Machine-learning estimates for materials that may not exist (not simulated directly).

Calculations on FeBiSeO6(010) surface [#44] (from the bulk band edges) with ML-HSE06 yield an ionisation energy of 8.1 eV.
With ML-HSE06, we obtain for Ga11O15N(1-21) surface [#1] (from the bulk band edges) an ionisation energy of 8.1 eV.
With ML-HSE06, we obtain for Bi2Ba3O6(103) surface [#139] (from the bulk band edges) an ionisation energy of 3.1 eV.
Calculations on the (101) surface of Ca5PtO6 [C2/m] (from the bulk band edges) with ML-r2SCAN+U yield an ionisation energy of 3.6 eV.
Calculations on the (100) surface of ZnSb2F12 [P-1] (from the bulk band edges) with ML-HSE06 yield an ionisation energy of 12.1 eV.
With ML-r2SCAN, we obtain for zinc blende MgS(110) surface (from the bulk band edges) an ionisation energy of 6.8 eV.
Calculations on the (0001) surface of WMoS4 [R3m] (from the bulk band edges) with ML-HSE06 yield an ionisation energy of 5.5 eV.
With ML-HSE06, we obtain for NaAsF6(110) surface [#225] (from the bulk band edges) an ionisation energy of 11.6 eV.
Calculations on K2P3(100) surface [#69] (from the bulk band edges) with ML-HSE06 yield an ionisation energy of 2.9 eV.
Calculations on the (120) surface of Ca2GeTe4 [Pnma] (from the bulk band edges) with ML-HSE06 yield an ionisation energy of 5.8 eV.
Calculations on CuRbO(001) surface [#139] (from the bulk band edges) with ML-r2SCAN yield an ionisation energy of 3.1 eV.
With ML-r2SCAN, we obtain for SrLiBSe3(100) surface [#62] (from the bulk band edges) an ionisation energy of 5.3 eV.
With ML-HSE06, we obtain for Pb2Ca3O7(110) surface [#63] (from the bulk band edges) an ionisation energy of 6.5 eV.
Calculations on the (111) surface of Ni2CoMoO6 [Cmmm] (from the bulk band edges) with ML-r2SCAN+U yield an ionisation energy of 6.2 eV.
Calculations on Ba2OS(21-34) surface [#166] (from the bulk band edges) with ML-HSE06 yield an ionisation energy of 4.3 eV.
With ML-HSE06, we obtain for CaP2N4(100) surface [#9] (from the bulk band edges) an ionisation energy of 5.7 eV.
Calculations on the (110) surface of CsKNaAlSb2 [Cmce] (from the bulk band edges) with ML-HSE06 yield an ionisation energy of 3.2 eV.
Calculations on Zr8CaBa3O20(2-1-11) surface [#143] (from the bulk band edges) with ML-r2SCAN yield an ionisation energy of 6.2 eV.
With ML-HSE06, we obtain for HfK2O3(001) surface [#63] (from the bulk band edges) an ionisation energy of 6.1 eV.
Calculations on the (110) surface of Ba4ZrAs4 [P42/nmc] (from the bulk band edges) with ML-r2SCAN+rVV10 yield an ionisation energy of 3.2 eV.
With ML-r2SCAN, we obtain for AlYbCO(01-18) surface [#166] (from the bulk band edges) an ionisation energy of 3.4 eV.
Calculations on Ta2O5(11-21) surface [#174] (from the bulk band edges) with ML-HSE06 yield an ionisation energy of 8.6 eV.
With ML-r2SCAN, we obtain for ZnAg2GeS4(110) surface [#31] (from the bulk band edges) an ionisation energy of 5.6 eV.
Calculations on InYMg2Se5(201) surface [#12] (from the bulk band edges) with ML-r2SCAN+rVV10 yield an ionisation energy of 6.0 eV.
With ML-r2SCAN, we obtain for Zn2Ge3O8(110) surface [#36] (from the bulk band edges) an ionisation energy of 7.7 eV.
Calculations on Ag3In3V2Te4S4(011) surface [#63] (from the bulk band edges) with ML-HSE06 yield an ionisation energy of 5.5 eV.
With ML-HSE06, we obtain for HgCuSBr(001) surface [#51] (from the bulk band edges) an ionisation energy of 6.2 eV.
Calculations on Al3AgAs2Te2(001) surface [#115] (from the bulk band edges) with ML-r2SCAN+rVV10 yield an ionisation energy of 4.5 eV.
With ML-r2SCAN, we obtain for Fe2CaSrAs2F2(111) surface [#99] (from the bulk band edges) an ionisation energy of 3.6 eV.
Calculations on Ba6As2PN(100) surface [#14] (from the bulk band edges) with ML-r2SCAN+rVV10 yield an ionisation energy of 2.4 eV.
Calculations on Zn3Na2Se4(011) surface [#72] (from the bulk band edges) with ML-HSE06 yield an ionisation energy of 5.8 eV.
Calculations on WZn2As2O8(11-1) surface [#2] (from the bulk band edges) with ML-r2SCAN yield an ionisation energy of 7.0 eV.